| compound | theory | remark | threshold shift [V] |
|---|---|---|---|
| a-SiO2/(Be,B)O_x/a-HfO2 (Be:B = 75:25 in the interlayer) | ML-r2SCAN | a learned potential made the glass; this method failed a lab check; the HfO2 is largely crystalline | 0.08 |
| amorphous SiO2/HfO2 gate stack with PoO_x dipole layer | ML-r2SCAN | a learned potential made the glass; this method failed a lab check; the HfO2 is largely crystalline | -0.84 |
| amorphous SiO2/HfO2 with an oxide layer of 75% Ba and 25% Tl | ML-r2SCAN | a learned potential made the glass; this method failed a lab check; the HfO2 is largely crystalline | -1.33 |
| a-SiO2/(Tc,Sm)O_x/a-HfO2 (Tc:Sm = 75:25 in the interlayer) | ML-r2SCAN | a learned potential made the glass; this method failed a lab check; the HfO2 is largely crystalline | -0.29 |